Ag2BeSnTe4 in I-42m, (101) surface by an ML model of the study of adsorption in HSE06 (starting from r2SCAN+rVV10's structures) => HSE06 adsorption energy of S 0.17 eV
Na3Ti9Bi2Sb17 in Pn-3, no. 201 by ML-HSE06 with spin-orbit coupling => predicted band gap 0.04 eV
a-Si25.5Na8.2Ti3.7O62.5 by ML-r2SCAN with HSE06's shift (remark: a learned potential made the glass; this method failed a lab check) => predicted E_g (Tauc) 4.68 eV
amorphous Si58Ta42 oxynitride with 29% N by ML-DFT (r2SCAN) (remark: a learned potential made the glass) => predicted band gap E_g including band-tail states 2.49 eV